Surrogate-model predictions

[ML-predicted HSE06] polar orthorhombic HfO₂ in Pca2₁, defect pair of a Se dopant on an O site and an interstitial Co atom: binding energy (positive if they attract) (Fermi level at the conduction band's bottom) = 0.46 eV
[ML-estimated HSE06] cubic diamond (C), defect pair of substitutional B and substitutional Si (remark: shallow levels aren't counted): transition level above valence band (0/-1) = 1.66 eV
[ML-HSE06] diamond cubic Si, defect pair of an interstitial H atom and an interstitial Mn atom: binding energy (positive if they attract) (H_i(-1) + Mn_i(+1) → H_i–Mn_i(0)) = 1.9 eV
[ML-predicted HSE06] cubic BAs in F-43m, Al on B's site next to N on As's site (remark: shallow levels aren't counted): transition level above valence band (0/-1) = 1.64 eV
[ML-predicted HSE06] ordered Hf₀.₅Zr₀.₅O₂ in Pc, defect pair of a C dopant on a Hf site and a N dopant on an O site, long-range-ordered alloy: binding energy (positive if they attract) (C_Hf(0) + N_O(-1) → C_Hf–N_O(-1)) = 1.1 eV
[ML-predicted HSE06] zinc-blende AlAs, defect pair of a Be dopant on an Al site and a W dopant on an Al site: binding energy (positive if they attract) (Be_Al(-1) + W_Al(0) → Be_Al–W_Al(-1)) = 0.1 eV
[surrogate HSE06] diamond-cubic Ge, defect pair of substitutional B and substitutional Ni (remark: shallow levels aren't counted): transition level below conduction band (-1/-3) = 0.06 eV
[surrogate HSE06] corundum (Al₂O₃), defect pair of a P dopant on an O site and an O vacancy: binding energy (positive if they attract) (P_O(+5) + v_O(+2) → P_O–v_O(+7)) = -2.43 eV